Estimates, from a fitted model

# ML-estimated fundamental band gap [electronvolts]; ML-estimated volume per atom [Å³]; ML-estimated low-frequency dielectric constant; ML-estimated highest optical phonon frequency [cm⁻¹]; ML-estimated ΔH_f [eV/atom]
CsYHg0.2Zn0.8Se3, 2.4, 29.9, 11.9, 250, -1.6
Cd0.97Mg0.03Te, 1.6, 33.3, 10.2, 190, -0.52
CsPbBr1.7Cl1.3, 2.6, 37.1, 24.4, 150, -1.5
Ba2Cu2PSe5, 2.1, 25.5, 12.1, 380, -1.1
Pb0.82Ga0.18O (Fm-3m), 2.5, 18.06, 26.0, 580, -1.3
Tl1.9Cu0.1GeTe3, 0.47, 32.3, 31.7, 220, -0.25
Hg0.01Ga0.99P0.99Se0.01, 2.2, 20.4, 11.4, 380, -0.50
LiH2I3O9, 4.2, 12.91, 8.5, 1500, -0.73
CsNiCl2.25I0.75, 2.6, 28.8, 6.2, 320, -1.4
K4TiSe4, 2.3, 33.3, 7.3, 330, -1.4
Cu1.7Ag0.3Se, 0.8, 17.10, 15.6, 240, -0.19
ordered RbGaTe1.5S0.5, 1.9, 33.3, 9.0, 340, -0.9
Y1.94Cr0.06CoRuO6, 0.8, 11.40, 16.9, 650, -2.6
Si9H6O3Te, 2.1, 17.26, 6.8, 2200, -0.56
Cs1.88Rb0.12ZnSe2, 3.4, 35.8, 8.2, 230, -1.3
AuBi2ClS4 (C2/m), 1.2, 23.7, 39.3, 350, -0.35
LaMnPTe, 0.74, 25.9, 19.7, 290, -1.3
LiGa0.12B2.88O5, 7.1, 9.12, 5.9, 1600, -2.7
CdAg2SnSe4, 1.1, 27.4, 10.8, 230, -0.38
ScAg5Se2SO7, 2.2, 15.40, 11.3, 910, -1.2
Li1.95Ag0.05TeS3, 1.9, 20.6, 15.6, 390, -0.75
Hg3Te2ICl, 2.3, 32.1, 16.4, 240, -0.40
Ni5NbN5, 1.2, 9.64, 17.9, 740, -0.26
BaAlGe0.5Sn0.5H (P3m1), 0.57, 22.7, 20.8, 1200, -0.57
AuH2O5Te, 2.5, 11.65, 8.5, 2200, -0.78
Hf0.99Cu0.01S2, 2.0, 22.3, 26.0, 330, -1.8
Bi2Se2.94S0.06, 0.42, 28.2, 94, 190, -0.28
NaCs3TiS4, 3.0, 33.6, 7.5, 450, -1.5
ZnSn0.97Si0.03As2, 0.71, 25.0, 14.5, 300, -0.24
Cs3Ta2Ag3O8, 3.2, 20.4, 10.5, 780, -2.0
K3Sr6Ga3Ge9O22, 3.5, 16.64, 10.6, 770, -2.2
In2SnSe4, 1.1, 26.3, 41.7, 210, -0.55